Crystal	Space group	Method	Isochoric specific heat at 298 K [J/(g K)]
Ag2BeSnSe2S2	C2	ML-r²SCAN+rVV10	0.320
Gd2Zn2SbAsO2	P4mm	ML-r²SCAN	0.266